1. a-As–Te–Se (29 at.% As, 28 at.% Te and 43 at.% Se): ML-r²SCAN+rVV10 (remark: a learned potential made the glass) volumetric mass density 4.87 g cm⁻³
2. a-HfTaOx (Hf:Ta = 78:22): ML-r²SCAN+rVV10 (remark: a learned potential made the glass) volumetric mass density 9.17 g cm⁻³
3. amorphous Au–Ni–P alloy (39 at.% Au, 28 at.% Ni and 33 at.% P): ML-DFT-r2SCAN (remark: a learned potential made the glass) volumetric mass density 11.06 g cm⁻³
4. amorphous Y52Al40Hf8 oxynitride with 24% N: ML-r²SCAN+rVV10 (remark: a learned potential made the glass) volumetric mass density 4.87 g cm⁻³
5. a-TaBOx (Ta:B = 65:35): ML-r²SCAN+rVV10 (remark: a learned potential made the glass) volumetric mass density 6.00 g cm⁻³
6. amorphous Ge15Se54Te31: ML-r²SCAN+rVV10 (remark: a learned potential made the glass) volumetric mass density 4.75 g cm⁻³
7. amorphous S84Zr16 oxynitride with 41% N: ML-r²SCAN+rVV10 (remark: a learned potential made the glass) volumetric mass density 3.49 g cm⁻³
8. a-Hf-Zr-O-N (cation ratio Hf:Zr = 93:7, N/(N+O) = 0.07): ML-r²SCAN+rVV10 (remark: a learned potential made the glass) volumetric mass density 9.35 g cm⁻³
9. amorphous In42Hf31Ba27 oxynitride with 47% N: ML-r²SCAN+rVV10 (remark: a learned potential made the glass) volumetric mass density 7.10 g cm⁻³
10. a-Zr-Hf-Ba-O-N (cation ratio Zr:Hf:Ba = 57:37:6, N/(N+O) = 0.27): ML-r²SCAN+rVV10 (remark: a learned potential made the glass) volumetric mass density 7.06 g cm⁻³
11. amorphous Hf–Ge alloy (88 at.% Hf and 12 at.% Ge): ML-r²SCAN+rVV10 (remark: a learned potential made the glass) volumetric mass density 13.18 g cm⁻³
12. amorphous Ti46Ge36Nb18 oxide: ML-r²SCAN+rVV10 (remark: a learned potential made the glass) volumetric mass density 4.00 g cm⁻³
13. amorphous Ag85Sn8Zn7 oxide: ML-r²SCAN+rVV10 (remark: a learned potential made the glass) volumetric mass density 7.47 g cm⁻³
14. a-InAlLaGeOx (In:Al:La:Ge = 53:38:4:5): ML-r²SCAN+rVV10 (remark: a learned potential made the glass) volumetric mass density 5.48 g cm⁻³
15. amorphous Sb29S66Te5: ML-r²SCAN+rVV10 (remark: a learned potential made the glass) volumetric mass density 3.81 g cm⁻³
16. a-Zr–Si–Sb–Te (27 at.% Zr, 8 at.% Si, 9 at.% Sb and 56 at.% Te): ML-r²SCAN+rVV10 (remark: a learned potential made the glass) volumetric mass density 5.42 g cm⁻³
17. a-Si-Ba-Y-O-N (cation ratio Si:Ba:Y = 73:21:6, N/(N+O) = 0.44): ML-r²SCAN+rVV10 (remark: a learned potential made the glass) volumetric mass density 3.64 g cm⁻³
18. amorphous germanium zirconium oxide (Zr/(Ge+Zr) = 0.33): ML-r²SCAN+rVV10 (remark: a learned potential made the glass) volumetric mass density 4.41 g cm⁻³
19. a-Zr-La-O-N (cation ratio Zr:La = 63:37, N/(N+O) = 0.27): ML-r²SCAN+rVV10 (remark: a learned potential made the glass) volumetric mass density 5.78 g cm⁻³
20. amorphous Sb66Zr34 oxide: ML-r²SCAN+rVV10 (remark: a learned potential made the glass) volumetric mass density 5.57 g cm⁻³
21. amorphous Zr49La37Hf14 oxide: ML-r²SCAN+rVV10 (remark: a learned potential made the glass) volumetric mass density 6.31 g cm⁻³
22. a-In–Ge–Se (10 at.% In, 21 at.% Ge and 69 at.% Se): ML-r²SCAN+rVV10 (remark: a learned potential made the glass) volumetric mass density 4.48 g cm⁻³
23. a-Si-B-Al-Ca-O-N (cation ratio Si:B:Al:Ca = 55:18:16:11, N/(N+O) = 0.55): ML-r²SCAN+rVV10 (remark: a learned potential made the glass) volumetric mass density 2.73 g cm⁻³
24. amorphous As60Al40 oxynitride with 20% N: ML-r²SCAN+rVV10 (remark: a learned potential made the glass) volumetric mass density 4.01 g cm⁻³